## Cu2SnTe3 (101)/Si (110) stack, lattice match 2
ML-r2SCAN+rVV10 results
remark: this method failed a lab check
interface separation energy: 1.6 J/m^2

## CaMg2As2 (0001)/AlN (10-10) stack
ML-r2SCAN+rVV10 results
remark: this method failed a lab check
interface separation energy: 1.5 J/m^2

## Ag (100)/Na2Se (111) stack
ML-r2SCAN+rVV10 results
remark: this method failed a lab check
interface separation energy: 0.5 J/m^2

## Pmn21 WTe2(001) on R-3m RbTmO2(10-14)
ML-r2SCAN+rVV10 results
remark: this method failed a lab check
interface separation energy: 0.4 J/m^2

## GaP (111)B/rhombohedral MoS2 (0001) stack
ML-r2SCAN+rVV10 results
remark: this method failed a lab check
interface separation energy: 0.4 J/m^2

## Pnma SrH2(001) on Pa-3 SrN2O6(111)
ML-r2SCAN+rVV10 results
remark: this method failed a lab check
interface separation energy: 0.6 J/m^2

## YGe (010)/Ba2ZrO4 (001) stack
ML-r2SCAN+rVV10 results
remark: this method failed a lab check
interface separation energy: 1.0 J/m^2

## CuSe2 (010)/cubic ZnS (110) stack
ML-r2SCAN+rVV10 results
remark: this method failed a lab check
interface separation energy: 0.4 J/m^2

## tetragonal ZrO2 (100)/LaGaO3 (001) stack
ML-r2SCAN+rVV10 results
remark: this method failed a lab check
interface separation energy: 2.1 J/m^2

## Nb2Se (100)/CaMg2Bi2 (0001) stack
ML-r2SCAN+rVV10 results
remark: this method failed a lab check
interface separation energy: 1.0 J/m^2

## YB4 (001)/monoclinic BiVO4 (010) stack
ML-r2SCAN+rVV10 results
remark: this method failed a lab check
interface separation energy: 2.6 J/m^2

## TiSe2 (0001)/SnF4 (001) stack
ML-r2SCAN+rVV10 results
remark: this method failed a lab check
interface separation energy: 0.2 J/m^2

## Ta2O5 (100)/HgF2 (100) stack
ML-r2SCAN+rVV10 results
remark: this method failed a lab check
interface separation energy: 1.6 J/m^2

## NbSb2 (10-1)/TiSe (10-10) stack
ML-r2SCAN+rVV10 results
remark: this method failed a lab check
interface separation energy: 0.8 J/m^2

## ZnGeAs2 (101)/PbO (100) stack, lattice match 2
ML-r2SCAN+rVV10 results
remark: this method failed a lab check
interface separation energy: 0.3 J/m^2

## PdTe (10-11)/TiN (100) stack
ML-r2SCAN+rVV10 results
remark: this method failed a lab check
interface separation energy: 1.2 J/m^2